Machine-learning estimates (not first-principles results)

At the ML-r²SCAN+rVV10 level, Ge10H8Dy2N4O14S (C2/c, no. 15) shows a hole effective mass along the c axis of 4 m0. At the ML-r²SCAN+U level, Zr2Mn5Cr2Fe4O20 (Pna2_1, no. 33) shows a predicted lowest direct bandgap of 0.9 eV.